{"formula": "Cs2Sr2Bi7Mo3AsO24", "sg": "Pnma", "xc": "ML-DFT (r2SCAN)", "estimated band gap volume deformation potential [eV]": 2.66}
{"formula": "Al2Se5", "sg": "C2/m", "xc": "ML-r²SCAN+rVV10", "estimated band gap volume deformation potential [eV]": 0.49}
{"formula": "Li2Mg2P3O9N", "sg": "P213", "xc": "ML-DFT (r2SCAN)", "estimated band gap volume deformation potential [eV]": -5.85}
{"formula": "Cu3NbTe2S2", "sg": "Cmm2", "xc": "ML-DFT (r2SCAN)", "estimated band gap volume deformation potential [eV]": 1.28}
{"formula": "BiCrGeO5", "sg": "P2_1/c", "xc": "ML-r²SCAN+U", "estimated band gap volume deformation potential [eV]": -0.91}
{"formula": "Sr9Ge4O", "sg": "I4/m", "xc": "ML-DFT (r2SCAN)", "estimated band gap volume deformation potential [eV]": 0.28}
{"formula": "YBi2O4F", "sg": "P4/mmm", "xc": "ML-DFT (r2SCAN)", "estimated band gap volume deformation potential [eV]": 1.55}
{"formula": "HoCuW2O8", "sg": "P-1", "xc": "ML-DFT (r2SCAN)", "remark": "4f levels left out", "estimated band gap volume deformation potential [eV]": 3.02}
{"formula": "Ta3Co3GaSiAs", "sg": "C222", "xc": "ML-DFT (r2SCAN)", "estimated band gap volume deformation potential [eV]": -0.01}
{"formula": "Bi6AlNb3O18", "sg": "P1", "xc": "ML-r²SCAN+U", "estimated band gap volume deformation potential [eV]": 2.68}
{"formula": "SrMgSn2As4", "sg": "I-4", "xc": "ML-r²SCAN+rVV10", "estimated band gap volume deformation potential [eV]": -2.55}
{"formula": "LiZrInSe2S2", "sg": "Cc", "xc": "ML-DFT (r2SCAN)", "estimated band gap volume deformation potential [eV]": 2.30}
{"formula": "Y2V3(PO4)6", "sg": "P1", "xc": "ML-r²SCAN+U", "estimated band gap volume deformation potential [eV]": -0.02}
{"formula": "Y6FeNb3O18", "sg": "P1", "xc": "ML-r²SCAN+U", "estimated band gap volume deformation potential [eV]": 0.92}
{"formula": "RbPdHfF7", "sg": "Pnna", "xc": "ML-DFT (r2SCAN)", "estimated band gap volume deformation potential [eV]": 0.27}
{"formula": "KLi6BiO6", "sg": "R-3m", "xc": "ML-DFT (r2SCAN)", "estimated band gap volume deformation potential [eV]": -5.07}
{"formula": "YAlSbSeS4", "sg": "P-1", "xc": "ML-r²SCAN+rVV10", "estimated band gap volume deformation potential [eV]": 2.60}
{"formula": "Co2(TeO4)3", "sg": "R-3c", "xc": "ML-r²SCAN+U", "estimated band gap volume deformation potential [eV]": -1.73}
{"formula": "Zn3Cd4Hg2S9", "sg": "Pna2_1", "xc": "ML-DFT (r2SCAN)", "estimated band gap volume deformation potential [eV]": -2.50}
{"formula": "Cd2PO4", "sg": "Imma", "xc": "ML-r²SCAN+U", "estimated band gap volume deformation potential [eV]": -3.05}
{"formula": "Cs4Nb2S9", "sg": "C2/c", "xc": "ML-r²SCAN+rVV10", "estimated band gap volume deformation potential [eV]": 0.54}
{"formula": "Ga8O5(BO4)(BO3)3", "sg": "C2/m", "xc": "ML-DFT (r2SCAN)", "estimated band gap volume deformation potential [eV]": -7.01}
{"formula": "Si12H12CdO6", "sg": "C2/c", "xc": "ML-r²SCAN+rVV10", "estimated band gap volume deformation potential [eV]": 1.79}
{"formula": "Li4RaP2", "sg": "R-3m", "xc": "ML-r²SCAN+rVV10", "estimated band gap volume deformation potential [eV]": 1.24}
{"formula": "SrCrCuSe3", "sg": "P21/m", "xc": "ML-r²SCAN+rVV10", "estimated band gap volume deformation potential [eV]": -1.37}
{"formula": "LuTaNiO5", "sg": "P3m1", "xc": "ML-DFT (r2SCAN)", "estimated band gap volume deformation potential [eV]": 1.03}
{"formula": "PdTeO4", "sg": "C2/m", "xc": "ML-DFT (r2SCAN)", "estimated band gap volume deformation potential [eV]": 0.12}
{"formula": "SrCoPbO6", "sg": "C2", "xc": "ML-r²SCAN+U", "estimated band gap volume deformation potential [eV]": 0.44}
{"formula": "Cu3Cr(PO4)4", "sg": "Pm", "xc": "ML-r²SCAN+U", "estimated band gap volume deformation potential [eV]": 0.06}
{"formula": "AgZnPS4", "sg": "I-4", "xc": "ML-DFT (r2SCAN)", "estimated band gap volume deformation potential [eV]": 1.10}
{"formula": "Bi2MoO5Cl2", "sg": "P2/c", "xc": "ML-r²SCAN+rVV10", "estimated band gap volume deformation potential [eV]": 3.17}
{"formula": "CoThSe3", "sg": "Cmcm", "xc": "ML-DFT (r2SCAN)", "estimated band gap volume deformation potential [eV]": 2.18}